Machine-learning estimates, not calculations

When interstitially diffusing N carrying total charge +3 in SiC (space group P63mc) (4H) is calculated with ML-predicted r2SCAN, the migration enthalpy is 2.21 eV.

When a single Mg atom replacing Ga next to the Na-on-In substitution in InGaZnO4 (space group P2/m) (an ordered alloy) is calculated with ML-estimated HSE06, the energy lowering upon pairing, Mg_Ga(-1) + Na_In(-2) → Mg_Ga–Na_In(-3) is -0.74 eV.

We ran ML-HSE06 on the Li_Ga-Sr_Ga complex in β-Ga2O3 (remark: shallow levels aren't counted) and found that its +1/0 charge-state transition energy above the VBM is 0.91 eV.

When Si replacing a Hf atom paired with interstitial Co in polar orthorhombic HfO2 is calculated with ML-predicted HSE06 (remark: shallow levels aren't counted), the -2/-3 transition level relative to the CBM (downward) is 0.73 eV.

We ran surrogate r2SCAN on Co migration by the interstitial mechanism in Al2O3 (space group C2/m) (θ-phase, charge +2) and found that its hopping barrier for long-range diffusion is 0.46 eV.

We ran estimated r2SCAN on P interstitial in charge state +3 in In2O3 (bixbyite) and found that its activation energy for migration is 1.47 eV.

When the nearest-neighbour pair of Cu substituting for Ga and substitutional Te on the N site in wurtzite GaN is calculated with ML-estimated HSE06 (remark: shallow levels aren't counted), the charge transition level (+1/0) below the conduction band minimum is 2.21 eV.

When a complex of a Mg_Si substitution and a copper interstitial in alpha-quartz SiO2 is calculated with surrogate HSE06 (remark: shallow levels aren't counted), the transition level above valence band (+1/0) is 2.43 eV.